Surrogate-model predictions

Compound	Functional	Remark	Work of separation [J/m2]
bcc Cs(111) on top of rhombohedral RbLaS2(0001)	surrogate r2SCAN+rVV10	this method failed a lab check: work of separation	0.52